| Formula | Space group | Method | Predicted electronic band gap [eV] |
|---|---|---|---|
| NiSnTe3 | C2/m | ML-HSE06 hybrid DFT | 0.18 |
| K2GdScO4 | P-3m1 | ML-HSE06 hybrid DFT | 5.19 |
| RbBa2Hg2Ca2H5S4 | I4/mmm | ML-DD-RSH-CAM with spin-orbit coupling | 3.20 |
| BaHg3Se3 | R-3 | ML-HSE06 hybrid DFT | 1.04 |
| In2TeS | P3m1 | an ML model of an optimally tuned hybrid with spin-orbit coupling | 1.10 |
| La2SnSb2Te3 | P4/nmm | ML-HSE06 hybrid DFT | 0.00 |
| HgCd2MgTe4 | I-42m | ML-G0W0 with spin-orbit coupling | 1.60 |
| SrEuMn4O8 | I-4m2 | ML-HSE06 hybrid DFT | 0.00 |